Machine-learning estimates, not calculations

[ML-predicted HSE06] Hf0.5Zr0.5O2 in hafnia's polar orthorhombic form, with Hf and Zr in alternate (001) planes, Zn substituting for Hf with one Al atom in place of a host Hf atom as its nearest neighbour: binding energy (attraction positive) for Al_Hf(0) + Zn_Hf(+1) → Al_Hf–Zn_Hf(+1) = 1.19 eV
[ML-predicted HSE06] monoclinic HfO2 (P21/c), vacancy of Hf next to a vacancy of Hf: binding energy (attraction positive) for v_Hf(-1) + v_Hf(-1) → v_Hf–v_Hf(-2) = 1.62 eV
[estimated HSE06] wurtzite GaN, first-neighbour pair formed by interstitial K and a single Ga interstitial: binding energy (positive if they attract) (Fermi level at the conduction band's bottom) = 0.28 eV
[ML-predicted HSE06] zinc-blende InP (F-43m), interstitial Cu next to interstitial F: association energy for Cu_i(+1) + F_i(-1) → Cu_i–F_i(0) = 0.54 eV